| Compound | Space group | Theory | Debye temperature from the first moment of the phonon density of states [K] |
|---|---|---|---|
| BaLaS2Br | P4/mmm | ML-r²SCAN+rVV10 | 249 |
| BaCa3Ge2 | Pmc21 | ML-DFT (r2SCAN) | 240 |
| Pb2Pa2O7 | Cc | ML-DFT (r2SCAN) | 502 |
| YNi2O4 | I41/a, no. 88 | ML-DFT (r2SCAN) | 692 |